Calculated results with some random noise added

When a nearest-neighbor pair of a fluorine interstitial and a lithium atom occupying a gallium site in wurtzite GaN is calculated with approximate HSE06 (remark: Li_Ga–F_i(0) can rearrange into a lower defect; Li_Ga–F_i can rearrange into a lower defect; F_i can rearrange into a lower defect), the binding energy (positive if they attract) (between neutral defects) is 2.24 eV.
When the Ag_Zn-In_Zn complex in wurtzite ZnO is calculated with approximate HSE06, the binding energy with pair and constituents neutral is 1.78 eV.